Surrogate-model predictions

estimated r2SCAN+rVV10 predicts that Im-3m Na (100)/P6₃/mmc InGaO₃ (11-20) (remark: this method failed a lab check: work of separation) has an interfacial work of separation of 2.19 J/m^2.